Calculated results with some random noise added

At the approximate HSE06 hybrid DFT level, Mg incorporated on the Si sublattice paired with C on the Si site ($\mathrm{Mg_{Si}}$–$\mathrm{C_{Si}}$) in 4H-SiC (space group P6$_3$mc, #186) shows a (1-/0) defect level above the top of the valence band of 0.61 eV.
At the approximate HSE06 hybrid DFT level, S incorporated on the O sublattice paired with Mg incorporated on the Hf sublattice ($\mathrm{S_{O}}$–$\mathrm{Mg_{Hf}}$) in monoclinic HfO$_2$ (remark: Mg_Hf–S_O(+6) may not be converged; Mg_Hf–S_O(+4) may not be converged) shows a (4+/6+) defect level above the top of the valence band of 1.01 eV.
According to approximate HSE06 hybrid DFT, an O interstitial paired with Hf incorporated on the Ga sublattice ($\mathrm{O_{i}}$–$\mathrm{Hf_{Ga}}$) in beta-Ga$_2$O$_3$ (space group C2/m, #12) has a (1+/2+) defect level above the top of the valence band of 0.77 eV.